Estimated by a model fitted to DFT

When a FeAl3Si2(001) (Pbcn)/PtSi(100) (Pnma) stack is calculated with surrogate r2SCAN+rVV10, the work of separation (WoS) is 3.29 J m-2.
When a ZrSiSe(001) (P4/nmm)/Nb3Au(110) (Pm-3n) stack is calculated with surrogate r2SCAN+rVV10, the work of separation (WoS) is 2.22 J m-2.